Machine-learning estimates, not calculations

monoclinic HfO2 (space group P21/c), K on Hf's site next to a vacancy of O by estimated HSE06 hybrid DFT (remark: shallow levels aren't counted) → (+1/+2) CTL below the CBM 5.16 eV
beta-gallium oxide, nearest-neighbor Cl_{O}–Mo_{Ga} pair by ML-HSE06 hybrid DFT (remark: shallow levels aren't counted) → (+1/+2) CTL below the CBM 1.61 eV